Surrogate-model predictions

With ML-predicted r2SCAN+rVV10, we obtain for YSi (001) [Cmcm] on TiAl (110) [P4/mmm] an interfacial work of separation of 2.2 J m-2.
With ML-predicted r2SCAN+rVV10, we obtain for Pm-3m ScPt(110) on Cmcm Sr3Sn2O7(100) (remark: this method failed a lab check: work of separation) an interfacial work of separation of 1.3 J m-2.
Calculations on P4/mmm FePt(101) on I4/mcm W5Si3(110) with ML-predicted r2SCAN+rVV10 yield an interfacial work of separation of 4.1 J m-2.
With ML-predicted r2SCAN+rVV10, we obtain for Pa-3 PdSb2(100) on Pm-3m LaZn(111) an interfacial work of separation of 2.2 J m-2.
Calculations on Pt₂Si (112) [I4/mmm] on CaSnO₃ (100) [Pnma] with ML-predicted r2SCAN+rVV10 (remark: this method failed a lab check: work of separation) yield an interfacial work of separation of 1.7 J m-2.
Calculations on Hf₅Te₄ (100) [I4/m] on ScAs (100) [Fm3̄m] with ML-predicted r2SCAN+rVV10 yield an interfacial work of separation of 0.4 J m-2.
Calculations on ZrGe (010) [Pnma] on Ni (111) [Fm3̄m] with ML-predicted r2SCAN+rVV10 yield an interfacial work of separation of 3.7 J m-2.
Calculations on TaSb₂ (001) [C2/m] on NbSe₂ (0001) [P6₃/mmc] with ML-predicted r2SCAN+rVV10 yield an interfacial work of separation of 1.6 J m-2.